Estimates, from a fitted model

ML-estimated Debye temperature [kelvin]
Cs4Si23 (cesium silicide): 410
ZrPd2Pb intermetallic: 176
HfIn4Li2 intermetallic: 238
Ba8Ti3CuWO18: 346
P63mc ErGe0.6Si0.4Au: 273
HfPd2Ge (hafnium palladium germanide): 212
NdNi2P2: 412
Sr2GeO4 (strontium orthogermanate): 401
MoNi2In: 255
Ca2ScIrO6 (calcium scandium iridium oxide): 496
Cd2Cu3As2Se2: 200
Hg6W6N (mercury tungsten nitride): 209
Bi0.05Pb0.95Se (bismuth lead selenide): 167
Ge0.41Fe2.59: 394
Pnma MnSiPd: 348
Sn2Cl: 181
CeC6 (cerium carbide): 519
CrInTe (chromium indium telluride) (P4/nmm): 188
Ir0.58Rh0.36O0.82Se1.18: 266
P6/mmm HoSi2Ca3: 341
YOs3B2 (yttrium osmium boride): 364
SrNi2 intermetallic: 250
Mn2.15Ir4.9Ba0.1B2 (manganese iridium barium boride): 300
B2CrHf2: 501